Estimates for ideal, clean interfaces

Pm-3m LuMg(100) on P-6m2 WC(10-10) / ML-estimated r²SCAN+rVV10 / work of separation 4.2 J/m²
VRh$_{3}$(100)/Pd$_{4}$Se(110) interface / ML-estimated r²SCAN+rVV10 / work of separation 4.63 J/m²
Ca(110)/LaPd$_{3}$(100) interface / ML-estimated r²SCAN+rVV10 / work of separation 3.04 J/m²
YRh$_{2}$(110)/TaSb$_{2}$(001) interface / ML-estimated r²SCAN+rVV10 / work of separation 3.69 J/m²
Cd(0001)/BaMoO$_{4}$(101) interface / ML-estimated r²SCAN+rVV10 (remark: this method failed a lab check: work of separation) / work of separation 0.44 J/m²
RuAl(100)/Ga(111) interface / ML-estimated r²SCAN+rVV10 / work of separation 5.26 J/m²
P6/mmm HfB2(10-11) on Cmcm YSi(010) / ML-estimated r²SCAN+rVV10 / work of separation 2.86 J/m²
P3121 AlPO4(10-10) on P63/mmc BaNiO3(10-10) / ML-estimated r²SCAN+rVV10 / work of separation 0.97 J/m²
ThTe(110)/VN(100) interface / ML-estimated r²SCAN+rVV10 / work of separation 1.77 J/m²
Fm-3m Rh(100) on Pnnm CuSe2(101) / ML-estimated r²SCAN+rVV10 / work of separation 3.34 J/m²
P63/mmc ScTe(10-10) on P63/mmc InSe(0001) / ML-estimated r²SCAN+rVV10 (remark: this method failed a lab check: work of separation) / work of separation 0.16 J/m²
Mo$_{2}$C(010)/ScTaO$_{4}$(010) interface / ML-estimated r²SCAN+rVV10 (remark: this method failed a lab check: work of separation) / work of separation 2.54 J/m²